Estimates from a network trained on simulations for real and hypothetical materials:

Calculations on Sr24V15SbO64 (R3m) with ML-r²SCAN yield a predicted energy band gap of 4.1 eV.
With ML-HSE, we obtain for the (10-10) surface plane of Ba5Ta2O10 (P6_3/mmc) (from the bulk band edges) a VBM depth below vacuum of 4.0 eV.
Calculations on LiTi3N4 (Pm-3m) with ML-r²SCAN yield a ρ(300 K) of 24 micro-ohm cm.
Calculations on 43.4Al2O3-29.5SiO2-11.6La2O3-15.5TiO2 glass (mol%) with ML-HSE (remark: a learned potential made the glass) yield a predicted energy gap including band tails of 4.8 eV.
Calculations on Cs2GeS3 (C2/m) with ML-r2SCAN+rVV10 yield a predicted energy band gap of 2.7 eV.
With ML-r2SCAN+rVV10, we obtain for ZrB12(110) with a NbC(100) overlayer (remark: this method failed a lab check) a work of separation W_sep of 2.6 J/m².
With ML-r²SCAN, we obtain for the (001) surface plane of CaAs2O6 (P2_1/c) (from the bulk band edges) a VBM depth below vacuum of 7.9 eV.
Calculations on Y4In2PdSe7 (P-1) with ML-r2SCAN+rVV10 yield a predicted energy band gap of 0.3 eV.
Calculations on Er2In4Mo3O18 (P2/c) (at 300 K) with ML-r²SCAN yield a κL (isotopically pure) of 2.3 W m-1 K-1.
Calculations on a film of Ni3Ge(100) on AlSb(100) with ML-r2SCAN+rVV10 with HSE06 band edges (remark: this method failed a lab check) yield a Schottky barrier height for electrons of 1.2 eV.
With ML-r²SCAN, we obtain for BaSr3Zr4O12 (Pm) a high-frequency dielectric constant ε∞ (r2SCAN) of 4.3.
Calculations on single-layer BiOCl on a RuO2(110) electrode with ML-r2SCAN+rVV10 with HSE06 band edges (remark: this method failed a lab check) yield a Schottky barrier height for electrons of 0.5 eV.